Compound  Space group  Functional  Remark  Predicted smallest direct gap including spin–orbit coupling (SOC) [eV]
Ca2F34In7Tl9  P-3m1, no. 164  ML-r2SCAN  -  4.3
Mg2TiSb2MoO12  P21  ML-HSE06  -  3.4
ordered Ba0.75Ca0.25O  Cmmm, no. 65  ML-GW (G0W0@r2SCAN)  -  3.9
Gd3LiMn2O9  P-3m1, no. 164  ML-r2SCAN  -  2.4
ordered CdSe1.5S0.5  Pc, no. 7  ML-HSE06  -  1.7
H8KLaN4  C2/c, no. 15  ML-r2SCAN  -  3.1
CsLi2Se4V  I-42m, no. 121  ML-r2SCAN+rVV10  -  1.3
Ag2Nb2O21P6  Cc, no. 9  ML-r2SCAN  -  1.8
NdSnF7  P21  ML-HSE06  4f levels left out  7.7
Cs2HfI6O18  P-31c, no. 163  ML-r2SCAN  -  3.9
OSeSnSr  Pbcm, no. 57  ML-HSE06  -  2.6
Mg3Se4  Pbam, no. 55  ML-GW (G0W0@r2SCAN)  -  3.0
Ba2H2O12RuTeV2  P3, no. 143  ML-r2SCAN  -  1.0
Li2S4ScY  P2/m, no. 10  ML-HSE06  -  2.7
Li2GaYSe4  C2  ML-GW (G0W0@r2SCAN)  -  3.2
La11Tl2W3Cl9O24  P1  ML-r2SCAN  -  2.6